Provenance: each value below was estimated by a machine-learned model emulating the named method, and none was calculated or measured. Some random noise has been added.

What does ML-r²SCAN+rVV10 give for the work of separation of a layer of TiN(001) on a substrate of C49-structured TiSi2(111) with hydrogen at a dose of 4.4e14 cm^-2 sandwiched between them (remark: this method has passed no lab check, and failed one on pairs that react)? about 1.2 J/m².
Property: segregation energy (final minus initial energy as the dopant leaves the semiconductor interior for the best interface site); system: a substitutional indium atom at an interface site in the Al0.6Si0.4O1.7/Si(100) stack (remark: an idealized interface; a learned potential made the glass); ML-r²SCAN value: -0.23 eV.
Using ML-r²SCAN, we find that the bulk-to-interface transfer energy (dopant energy at the best interface site minus that in the semiconductor) for the carbon-on-Ge substitution at the interface between Nb5Si3 and Ge(100) (remark: an idealized interface) is -1.93 eV.
Going by ML-r²SCAN, the impurity-modified work of separation for a layer of Rh(111) on a substrate of PtCoO2(01-12) with 2.9e14 atoms/cm² of fluorine sandwiched between them (remark: not checked against measurements) should be 1.88 J/m².
For C at a substitutional site adjacent to Cr at a substitutional site in diamond-cubic Ge (No. 227), the binding energy Eb for neutral pair from neutral constituents (energy cost of separating the pair) at the ML-HSE level of theory is about 1.0 eV.
For interstitial ruthenium at the interface that Si(100) forms with Zr0.9Y0.1O1.95 (remark: an idealized interface; a learned potential made the glass), the segregation energy (energy change on moving the dopant from inside the semiconductor to its most stable interface site) expected from ML-r²SCAN is 0.3 eV.
